Approximate values: calculated results with some random noise added.

For the donor ionization energy (0/1+) of Li on Zn's site next to Li on Zn's site in InGaZnO4 (P2/m, an ordered alloy) (remark: the host may rearrange around Li_Zn–Li_Zn(+1); a lower state of Li_Zn–Li_Zn(+1) may be missing; the host may rearrange around Li_Zn–Li_Zn(0)), approximate HSE06 yields about 2.54 eV.
Approximate HSE06 metastable E_CBM - E(3+/4+) for carbon on the oxygen site adjacent to fluorine on the oxygen site in HfZrO4 (Pc, monoclinic, an ordered alloy): 3.07 eV.
Property: pair binding energy for neutral pair from neutral constituents (energy released on pairing); system: a substitutional indium impurity adjacent to a sodium interstitial defect in c-Si; approximate HSE06 value: 1.72 eV.
The predicted pair binding energy for neutral pair from neutral constituents (energy released on pairing) for Al on Si's site next to interstitial H in HfSiO4 (I41/amd), using approximate HSE06, is about 6.35 eV.
For P replacing Si in atomic plane 1 of the interface between amorphous Ti0.50Si0.50 and Si (site 6, coordinated to 4 Ti and 3 Si, wide sample 4), the electron barrier height shift expected from approximate r2SCAN (VASP, relaxed, k points: 3) is 0.01 eV.
Result for gallium-vacancy-assisted migration of gallium-site hafnium in wurtzite GaN (P6_3mc, hexagonal, charge state -2), approximate r²SCAN level, peak energy of the highest guest-atom jump: 1.78 eV.
Applied to Zn migration by the interstitial mechanism in GaP (F-43m, zinc-blende, charge +2), approximate r²SCAN gives the 3D migration barrier as about 0.58 eV.
We report the approximate HSE06 E_mig within the (0 0 1) plane for carbon diffusing interstitially in bulk 2H-MoS2 (P6_3/mmc, hexagonal, charge state 0) as about 2.04 eV.
Property: metastable E_CBM - E(1-/0); system: aluminum on the lanthanum site adjacent to zirconium on the lanthanum site in hexagonal La2O3 (P-3m1, trigonal); approximate HSE06 value: 0.7 eV.
This section concerns copper diffusing interstitially in α-quartz SiO2 (P3_221, trigonal, charge state +1), whose migration energy (E_m) parallel to [0 0 1] in approximate r²SCAN is about 0.12 eV.
Q: What is the approximate HSE06 pair binding energy for P_{C}^1+ + H_{i}^1+ ⇌ (P_{C}-H_{i})^2+ (energy released on pairing) for phosphorus on the carbon site adjacent to a hydrogen interstitial defect in 4H-SiC? A: about -0.62 eV.
The entry for substitutional As on the Si site at the GaP/Si(001) interface (1.69×10¹⁴ per cm²) records the approximate HSE06 dopant energy on the Si lattice site in the second Si atomic layer from the interface, relative to the primary interface site as about -0.04 eV.
